Estimates, from a fitted model

The ML-estimated index of refraction of BiPbS2Br [Cmcm] takes the value 3.06.
The ML-estimated index of refraction of KNaH4S2P2O6 takes the value 1.58.